Surrogate-model predictions

compound & space group & system & theory & remark & result \\
\hline
2H-WSe2 & - & first-neighbour pair formed by one H atom in an interstitial position and an extra Cu atom between lattice sites & estimated HSE06 & - & energy gain upon Cu_i(+1) + H_i(+1) → Cu_i–H_i(+2) -0.32 eV \\
Hf0.5Zr0.5O2 in hafnia's polar orthorhombic form, with Hf and Zr in alternate (001) planes & - & Sc on the Hf sublattice paired with the Ga_Hf substitutional defect at nearest-neighbour distance & estimated HSE06 & shallow levels aren't counted & transition level above valence band (0/-2) 1.24 eV \\
ZB GaAs & - & P_As substitutional defect immediately neighbouring Mn on the Ga sublattice & ML-estimated HSE06 & shallow levels aren't counted & thermodynamic 0/-1 level above the valence band 0.4 eV \\
monoclinic ZrO2 & - & C on O's site next to interstitial Cl & ML-predicted HSE06 & - & pair binding energy (C_O(-1) + Cl_i(0) → C_O–Cl_i(-1)) 1.33 eV \\
HfO2 & P21/c & Lu_Hf bound to a nearest-neighbour Hf vacancy, q = -5, monoclinic & ML-predicted HSE06 & - & activation energy for migration 2.92 eV \\
ZnSe & - & 0 state of interstitial Ge atoms, zinc-blende & estimated r2SCAN & - & long-range migration barrier 0.66 eV \\
CuAu-type InGaAs2 & - & Fe on Ga's site next to Si on Ga's site, an ordered alloy & estimated HSE06 & shallow levels aren't counted & charge transition level (+1/0) below the conduction band minimum 0.55 eV \\
silicon & - & Se_Si-H_i complex & estimated HSE06 & - & energy lowering upon pairing, Se_Si(+1) + H_i(-1) → Se_Si–H_i(0) 1.42 eV \\
MgO & Fm-3m & +1 state of interstitially diffusing Pd, rock-salt & ML-r2SCAN & - & hopping barrier for long-range diffusion 0.43 eV \\
monoclinic Ga2O3 & - & complex of bromine substituting for oxygen and sulfur substituting for oxygen & ML-HSE06 & - & binding energy for all-neutral constituents 0.06 eV \\
diamond-cubic Ge & Fd-3m & Cl on Ge's site next to interstitial O & ML-predicted HSE06 & shallow levels aren't counted & ε(+3/+2) above the valence band maximum 0.06 eV \\
molybdenite (MoS2) & P63/mmc & complex of In replacing a Mo atom and a vacant Mo site & ML-estimated HSE06 & - & binding energy evaluated at the conduction band's bottom -0.34 eV \\
α-Al2O3 & - & Zn_Al substitutional defect adjacent to an interstitial C atom & surrogate HSE06 & - & equilibrium binding energy at the valence band's top 0.96 eV \\
zincite (ZnO) & - & Cl on O's site next to Mo on Zn's site & ML-HSE06 & - & fixed-charge binding energy (q = +1) -0.37 eV \\
diamond & - & nearest-neighbor pair of scandium replacing a carbon atom and boron substituting for carbon & estimated HSE06 & shallow levels aren't counted & transition level above valence band (0/-1) 2.62 eV \\
h-BN & - & extra, interstitial K atom beside a Fe interstitial & surrogate HSE06 & - & fixed-charge binding energy for Fe_i(+1) + K_i(+1) → Fe_i–K_i(+2) -0.77 eV \\
rutile SnO2 & - & 1NN complex of Ca at a site normally held by Sn with Ag occupying one Sn site & surrogate HSE06 & shallow levels aren't counted & -3/-4 transition level relative to the CBM (downward) 0.37 eV \\
wurtzite BeO & P63mc & interstitial vanadium (V, which isn't a vacancy) next to interstitial vanadium (V, which isn't a vacancy) & surrogate DFT-HSE06 & - & binding energy (positive if they attract) (vanadium_i(-2) + vanadium_i(-1) → vanadium_i–vanadium_i(-3)) 1.18 eV \\
4H-SiC & - & H at an interstitial site and a single Mg atom replacing C on neighbouring sites & ML-predicted HSE06 & - & binding energy (positive if they attract) (Fermi level at mid-gap) 2.31 eV \\
zircon, ZrSiO4 & - & nearest-neighbor pair of substitutional Ta on the Si sublattice and Na in place of one Zr atom & ML-HSE06 & - & binding energy in the neutral charge state 5.48 eV \\
α-quartz SiO2 & - & nearest-neighbour pair of F on the O sublattice and an interstitial Na atom & ML-predicted HSE06 & - & pair binding energy (F_O(-1) + Na_i(-1) → F_O–Na_i(-2)) 0.1 eV \\
orthorhombic Si2N2O & - & S_N-K_i pair & ML-estimated HSE06 & shallow levels aren't counted & location of ε(0/-2) above the valence band edge 6.17 eV \\
aluminium nitride & - & interstitial vanadium atom adjacent to an interstitial Cl atom & ML-hybrid DFT (HSE06) & shallow levels aren't counted & trap level Et − Ev (0/+) 3.37 eV \\
CdTe & F-43m & Si migration by the vacancy mechanism, zinc-blende, on Te's site, paired with a vacancy of Te, charge 0 & surrogate r2SCAN & - & migration barrier 1.31 eV \\
InGaZnO4 & P2/m & extra O atom between lattice sites and the Sr_Ga substitutional defect side by side, an ordered alloy & ML-predicted HSE06 & shallow levels aren't counted & ε(0/-1) referenced to the valence band edge 1.4 eV \\
rutile GeO2 & - & interstitial H next to interstitial H & ML-estimated HSE06 & - & binding energy with the Fermi level at the conduction band's bottom 0.23 eV \\
cuprite Cu2O & - & Ta-on-Cu substitution and one K atom in an interstitial position side by side & estimated HSE06 & - & binding energy of the complex formed via Ta_Cu(+2) + K_i(+1) → Ta_Cu–K_i(+3) -1 eV \\
2H-WS2 & - & Cl-on-S substitution directly beside the Mn_i defect & ML-estimated HSE06 & shallow levels aren't counted & position of the +1/0 level above the VBM 0.99 eV \\
wurtzite GaN & - & complex of the Sb-on-Ga substitution and substitutional Hf on the Ga site at nearest-neighbour separation & ML-estimated HSE06 & shallow levels aren't counted & +2/+1 level, VBM-referenced 2.96 eV \\
A-La2O3 & - & interstitial Fe atom as a nearest neighbour of Sc substituting for La & estimated HSE06 & - & binding energy in the neutral charge state 0.47 eV \\
beta-Si3N4 & P63/m & Zr replacing a Si atom beside substitutional K on the Si sublattice & surrogate HSE06 & shallow levels aren't counted & -2/-3 level relative to the VBM 2.77 eV \\
zinc blende gallium antimonide & - & complex of a Nb atom occupying a Ga lattice site and a vanadium interstitial & surrogate HSE06 & - & binding energy (positive if they attract) (Nb_Ga(0) + vanadium_i(+1) → Nb_Ga–vanadium_i(+1)) 0.31 eV \\